Estimated by a model fitted to DFT

Calculations on the nearest-neighbour pair of a single Li interstitial and the F_O substitutional defect in monoclinic HfO2 (P21/c) with estimated HSE06 (remark: shallow levels aren't counted) yield a transition level above valence band (+2/0) of 5.02 eV.
Calculations on the Na_Zr-V_Zr complex in monoclinic ZrO2 (P21/c) with estimated HSE06 yield a fixed-charge binding energy (q = -3) of 0.92 eV.
Calculations on interstitial Ta diffusion in SnO (P4/nmm) (tetragonal, charge +5) with surrogate r2SCAN yield a diffusion barrier of 1.37 eV.
With surrogate HSE06, we obtain for Mn on Ga's site next to Y on Ga's site in wurtzite GaN a binding energy (positive if they attract) (Mn_Ga(0) + Y_Ga(0) → Mn_Ga–Y_Ga(0)) of 0.24 eV.
Calculations on Re substituting for Al and Fe at a site normally held by Al on neighbouring sites in θ-Al2O3 with ML-predicted HSE06 yield a complex binding energy, Fe_Al(0) + Re_Al(+2) → Fe_Al–Re_Al(+2) of -0.03 eV.
Calculations on one Ga atom in place of a host As atom immediately neighbouring W on the Ga sublattice in zinc-blende GaAs with estimated HSE06 (remark: shallow levels aren't counted) yield a (0/-1) level measured from the valence band maximum of 0.93 eV.
Calculations on Ga on the Mg site next to an extra, interstitial Cr atom in MgO (Fm-3m) with ML-estimated HSE06 yield a stabilization energy of the pair in Ga_Mg(-1) + Cr_i(0) → Ga_Mg–Cr_i(-1) of 0.93 eV.
Calculations on a nearest-neighbor pair of Zn substituting for Y and a Zn atom occupying an Y site in bixbyite Y2O3 with ML-HSE06 (remark: shallow levels aren't counted) yield a position of the +1/0 level above the VBM of 0.88 eV.
With ML-estimated HSE06, we obtain for Si on the As sublattice as a nearest neighbour of the Cl_i defect in c-BAs (remark: shallow levels aren't counted) a transition level above valence band (-1/-2) of 1.76 eV.
With ML-estimated r2SCAN, we obtain for germanium migration by the interstitial mechanism in AlN (P63mc) (wurtzite, charge -2) a migration barrier of 1.66 eV.
With estimated HSE06, we obtain for the In_Ga substitutional defect paired with the Ti-on-Zn substitution at nearest-neighbour distance in InGaZnO4 (P2/m) (an ordered alloy) a Fermi-level-dependent binding energy at the conduction band's bottom of 0 eV.
With ML-HSE06, we obtain for B replacing a Ge atom next to a F_Ge substitution in germanium a binding energy (positive if they attract) (between neutral defects) of 0.91 eV.